Calculated results with some random noise added

formula  symmetry  system  functional  remark  result
low quartz (silicon(IV) oxide)  -  Ge–C defect pair (Ge_Si–C_O)  approximate HSE  C_O–Ge_Si(+3) can rearrange into a lower defect; C_O–Ge_Si(+3) has rearranged away from the named sites; C_O–Ge_Si(+3) may not be converged; C_O–Ge_Si(+2) has rearranged away from the named sites; C_O–Ge_Si can rearrange into a lower defect; the host may rearrange around C_O–Ge_Si(+3)  transition level above valence band (+3/+2) 0.41 eV
wurtzite ZnO  P63mc  Al on Zn's site next to In on Zn's site  approximate HSE  -  binding energy (positive if they attract) (Al_Zn(+1) + In_Zn(+1) → Al_Zn–In_Zn(+2)) -0.51 eV